Calculated results with some random noise added

According to approximate HSE06, the nearest-neighbour pair of interstitial Li and substitutional Sr on the Hf site in monoclinic HfO2 (remark: the host may rearrange around Sr_Hf–Li_i(+1); the host may rearrange around Sr_Hf(0)) has a binding energy (attraction positive) for Sr_Hf(0) + Li_i(+1) → Sr_Hf–Li_i(+1) of 0.59 eV.
According to approximate HSE06, a complex of a vacant Cd site and substitutional F on the Te site at nearest-neighbour separation in cubic CdTe has a binding energy, neutral complex from neutral partners of 2.21 eV.
According to approximate HSE06, a complex of B occupying one Al site and Si substituting for Al at nearest-neighbour separation in 2H-AlN has a Fermi-level-dependent binding energy at the conduction band's bottom of 1.38 eV.
At the approximate HSE06 level, the nearest-neighbour pair of substitutional Nb on the Zr site and a vacant O site in monoclinic ZrO2 [P21/c] shows a charge-conserving binding energy for Nb_Zr(0) + v_O(0) → Nb_Zr–v_O(0) of 0.09 eV.
At the approximate HSE06 level, Al on Zr's site next to Ga on Hf's site in Hf0.5Zr0.5O2 in hafnia's polar orthorhombic form, with Hf and Zr in alternate (001) planes (remark: some electrons of Al_Zr–Ga_Hf(-4) may be the host's own; the host may rearrange around Al_Zr–Ga_Hf(-4); some electrons of Ga_Hf(-3) may be the host's own; the host may rearrange around Ga_Hf(-3)) shows an association energy for Al_Zr(-1) + Ga_Hf(-3) → Al_Zr–Ga_Hf(-4) of -0.13 eV.
According to approximate HSE06, Li on Zn's site next to a vacancy of Zn in InGaZnO4 [P2/m] (an ordered alloy) has a binding energy (positive if they attract) (Li_Zn(-1) + v_Zn(-1) → Li_Zn–v_Zn(-2)) of -0.31 eV.
According to approximate HSE06, Mg at a Ga site next to a F atom at an interstitial site in wurtzite GaN (remark: Mg_Ga–F_i can rearrange into a lower defect; F_i can rearrange into a lower defect) has an energy released by the reaction Mg_Ga(-1) + F_i(0) → Mg_Ga–F_i(-1) of 0.46 eV.
At the approximate HSE06 level, the 1NN complex of C on the N sublattice with the B vacancy in c-BN (remark: C_N–v_B can rearrange into a lower defect) shows a complex binding energy, C_N(-1) + v_B(-1) → C_N–v_B(-2) of 0.07 eV.
At the approximate HSE06 level, the S-on-C substitution as a nearest neighbour of S occupying one C site in 4H-SiC [P63mc] (remark: S_C–S_C(+4) may not be converged) shows a binding energy of the +4 complex of -2.2 eV.
According to approximate HSE06, an interstitial O atom as a nearest neighbour of a single Ge atom replacing Si in beta-Si3N4 [P63/m] (remark: the host may rearrange around Ge_Si–O_i(-2); the host may rearrange around O_i(-2)) has an energy lowering upon pairing, Ge_Si(0) + O_i(-2) → Ge_Si–O_i(-2) of -0.32 eV.
According to approximate HSE06, a complex of substitutional F on the O sublattice and N in place of one O atom in litharge-type SnO has a binding energy (Fermi level at the conduction band's bottom) of -0.16 eV.
According to approximate HSE06, a missing In atom beside a Cd atom occupying an In site in zinc-blende InP (remark: Cd_In–v_In(0) can rearrange into a lower defect; the host may rearrange around Cd_In–v_In(0); Cd_In–v_In can rearrange into a lower defect; v_In(0) can rearrange into a lower defect; the host may rearrange around v_In(0); v_In can rearrange into a lower defect) has a binding energy (positive if they attract) (Fermi level at the valence band's top) of 1.88 eV.
According to approximate HSE06, La substituting for Hf paired with the O vacancy in hafnon, HfSiO4 has an association energy for La_Hf(-1) + v_O(-2) → La_Hf–v_O(-3) of -0.33 eV.
At the approximate HSE06 level, substitutional Zr on the Sc sublattice paired with a Zr atom occupying a Sc site in bixbyite Sc2O3 shows a binding energy for Zr_Sc(-1) + Zr_Sc(+1) → Zr_Sc–Zr_Sc(0) of 0.55 eV.
According to approximate HSE06, the nearest-neighbour configuration of Al at a site normally held by Mg and Na substituting for Mg in periclase (MgO) has a pair binding energy for a Fermi level at mid-gap of 0.54 eV.
At the approximate HSE06 level, a vacancy on the As sublattice in the first coordination shell of Zn occupying one Ga site in CuAu-I ordered InGaAs2 (an ordered alloy) shows an energy lowering upon pairing, Zn_Ga(-1) + v_As(+1) + 2 h⁺ → Zn_Ga–v_As(+2) of 0.65 eV.
According to approximate HSE06, C substituting for O paired with the Na interstitial at nearest-neighbour distance in α-quartz SiO2 has a charge-neutral pair binding energy of 4 eV.
At the approximate HSE06 level, the Cu_Ga-N_As complex in zinc-blende GaAs [F-43m] shows a binding energy (positive if they attract) (between neutral defects) of -0.19 eV.
According to approximate HSE06, a vacant zinc site next to a vacancy on the zinc site in zinc-blende ZnS (remark: v_Zn–v_Zn(0) can rearrange into a lower defect; v_Zn–v_Zn can rearrange into a lower defect) has a charge-neutral pair binding energy of 0.65 eV.
At the approximate HSE06 level, a Be atom occupying a C site next to a vacant C site in diamond shows a charge-neutral pair binding energy of 5.1 eV.
At the approximate HSE06 level, C on Al's site next to La on Al's site in alpha-Al2O3 shows a neutral binding energy of 0.74 eV.
According to approximate HSE06, the C_Si substitutional defect immediately neighbouring the Ge vacancy in SiGe, ordered as zinc blende (the real alloy is random) (remark: C_Si–v_Ge(0) can rearrange into a lower defect; C_Si(0) can rearrange into a lower defect; v_Ge(0) can rearrange into a lower defect) has a defect-pair binding energy for C_Si(0) + v_Ge(0) → C_Si–v_Ge(0) of 0.05 eV.
At the approximate HSE06 level, the O monovacancy as a nearest neighbour of the Mg-on-Ti substitution in tetragonal SrTiO3 [I4/mcm] (remark: sensitive to the host's soft mode; the perfect host can distort, which the reference lacks; the host may rearrange around Mg_Ti–v_O(+2); the host may rearrange around Mg_Ti(0)) shows a complex binding energy, Mg_Ti(0) + v_O(+2) → Mg_Ti–v_O(+2) of 0.2 eV.
At the approximate HSE06 level, the V_O-V_O complex in orthorhombic Si2N2O shows an energy lowering upon pairing, v_O(0) + v_O(+2) → v_O–v_O(+2) of -0.46 eV.
At the approximate HSE06 level, a Re atom occupying a W site next to a H interstitial in bulk 2H-WSe2 (remark: the donor level of Re_W is probably too deep) shows a binding energy of the +1 complex of 0.44 eV.
At the approximate HSE06 level, the Zr_Ga-V_Ga complex in beta-Ga2O3 [C2/m] (remark: the host may rearrange around Zr_Ga–v_Ga(+1); Zr_Ga–v_Ga can rearrange into a lower defect; v_Ga can rearrange into a lower defect) shows a complex binding energy for total charge +1 of 0.67 eV.
According to approximate HSE06, substitutional Zn on the In site paired with Al substituting for In at nearest-neighbour distance in bixbyite In2O3 [Ia-3] (remark: the host may rearrange around Al_In–Zn_In(+1); the host may rearrange around Zn_In(+1)) has a binding energy (attraction positive) for Al_In(0) + Zn_In(+1) → Al_In–Zn_In(+1) of 0.5 eV.
According to approximate HSE06, the Al_Si-V_Si pair in silicon has a reaction energy gain for Al_Si(-1) + v_Si(-1) → Al_Si–v_Si(-2) of 1.17 eV.
According to approximate HSE06, P substituting for S directly beside Ti substituting for Mo in 2H-MoS2 [P63/mmc] has a binding energy associated with P_S(-1) + Ti_Mo(0) → P_S–Ti_Mo(-1) of -0.12 eV.
At the approximate HSE06 level, Ca on La's site next to interstitial H in rhombohedral LaAlO3 shows a binding energy in the neutral charge state of 6.28 eV.
At the approximate HSE06 level, a complex of the oxygen vacancy and a vacant oxygen site in hexagonal La2O3 (remark: a level of v_O(-1) may be missing) shows an energy gain upon v_O(-1) + v_O(0) → v_O–v_O(-1) of -0.11 eV.
According to approximate HSE06, Zn on Cu's site next to a vacancy of O in Cu2O [Pn-3m] has a reaction energy gain for Zn_Cu(0) + v_O(0) → Zn_Cu–v_O(0) of 0.56 eV.